These calculated values have been blurred a little, so none is exact.

Method: approximate DFT (r2SCAN); property: migration barrier (within the (0 0 1) plane); structure: O migration by the interstitial mechanism in SiC (P63mc, 4H, charge -2); value: 2.87 eV.
Result for Ge on the Zr site next to an O vacancy (Ge$_{\mathrm{Zr}}$–V$_{\mathrm{O}}$) in m-ZrO$_{2}$, approximate DFT (r2SCAN) level, lowest energy found relative to the nearest pair (charge +2, 3.61 Å apart): 0.73 eV.
For the unrelaxed work of separation for an Al$_{3}$W/SiO$_{2}$ stack (remark: a learned potential made the glass), the approximate DFT (r2SCAN) value is about 0.9 J/m².
We report the approximate DFT (r2SCAN) free energy of segregation to grain boundaries for Mo alloyed with Ta (T = 650 K) as 0.10 eV.
For the binding energy (positive if they attract) (between neutral defects) for interstitial H next to interstitial H (H$_{\mathrm{i}}$–H$_{\mathrm{i}}$) in cadmium telluride (CdTe), the approximate hybrid DFT (HSE06) value is about 2.7 eV.
The approximate DFT (r2SCAN) number for the lowest energy found relative to the nearest pair (charge -1, 3.98 Å apart) of Ta on the Mo site next to a S vacancy (Ta$_{\mathrm{Mo}}$–V$_{\mathrm{S}}$) in 2H-MoS$_{2}$ (P6$_{3}$/mmc) is -0.32 eV.
Estimated metastable transition level above valence band (+3/+2) for Li on Ga's site next to S on O's site in beta-Ga2O3 (C2/m) (approximate DFT (r2SCAN)): about 0.7 eV.
For the valence offset (film less substrate) of TmN(100)/rhombohedral LaAlO$_{3}$(01$\bar{1}$2) (remark: 4f levels left out), approximate r2SCAN+rVV10 with HSE06 band edges yields 1.90 eV.
In this work, the free energy of segregation to grain boundaries for Ti alloyed with Sb (T = 450 K) at the approximate DFT (r2SCAN) level is about -0.4 eV.
